Please note that all values here are machine-learned estimates of the indicated method's results, not actual calculations or measurements. Some random noise has been added.

Q: What is the ML-estimated HSE06 neutral complex binding energy for substitutional Br on the O site in the first coordination shell of F at an interstitial site in zircon, ZrSiO4? A: 4.2 eV.
The ML-estimated HSE06 data give the neutral-pair binding energy (positive when the pair is more stable than its separate neutral parts) for a pair of adjacent defects in InGaAs2 (P-4m2) comprising Cu occupying one Ga site and one Cr atom in place of a host Ga atom as about 0.9 eV.
Method: ML-estimated r2SCAN; property: work of separation; structure: Au(001) on TaN-ended Ta2N(10-11) (ε-Fe2N structure) with 13.4 atoms/nm² of F trapped beneath the film (remark: not checked against measurements); value: 0.0 J/m2.
Checked the ML-estimated HSE06 pair binding strength (energy by which the neutral pair lies below its separate neutral constituents) for Ge (Fd-3m) containing Co substituting for Ge and one F atom in an interstitial position as nearest neighbours and got 1.3 eV.
Note on monazite-type LaPO4(010) covered first with 3.5 N atoms per square nanometre and then with Rh(001) (remark: this method failed a lab check: a work of adhesion's change between two substrates): relaxed work of separation with ML-estimated r2SCAN+rVV10 is 0.6 J/m².
The entry for substitutional B at the plane of contact between ZrVSi and Si(110) (remark: an idealized interface) records the ML-estimated r2SCAN bulk-to-interface transfer energy (dopant energy at the best interface site minus that in the semiconductor) as -1.2 eV.
With exchange and correlation described by ML-estimated r2SCAN, the interfacial work of separation for a film of W(110) on TiC(110) (rock salt structure) with 3.8 atoms/nm² of S at the interface (remark: not checked against measurements) is about 2.4 J/m2.
The ML-estimated HSE06 binding energy (cost of moving the two defects far apart, all species neutral) for the nearest-neighbour configuration of one Be atom in place of a host Sn atom and a single Nb atom replacing Sn in litharge-type SnO is about 0.9 eV.
The predicted segregation energy per atom (most stable interface position minus a position inside the semiconductor) for interstitial Nb sitting between the Li film and the SiGe(001) surface (remark: an idealized interface), using ML-estimated r2SCAN, is -1.11 eV.
Our ML-estimated r2SCAN estimate of the segregation energy (energy change on moving the dopant from inside the semiconductor to its most stable interface site) for an extra Sc atom between lattice sites at the SiGe(110) face beneath a layer of Cd (remark: an idealized interface) is -2.22 eV.
